Estimated by a model fitted to DFT

Cu(001) on top of CoSi2(111) (fluorite type) by surrogate r2SCAN+rVV10 (remark: this method has passed no lab check, and failed one on pairs that react) → work of separation 3.27 J m⁻²
Ba(110) on top of CaSnO3(001) (orthorhombic perovskite type) by surrogate r2SCAN+rVV10 (remark: this method failed a lab check: a work of adhesion's change between two substrates) → work of separation 2.49 J m⁻²
SrHBr(001) covered by Rh2S3(100) by surrogate r2SCAN+rVV10 → work of separation 0.63 J m⁻²